According to ML-r2SCAN meta-GGA, the (210) surface of SrCaGaN2F (Pnma) has an ionization potential of 3.4 eV.
At the ML-RPBE level, a (210) slab of C4Ta4W (Pnma) shows an adsorption energy of atomic chlorine at the GGA-RPBE level of -1.7 eV.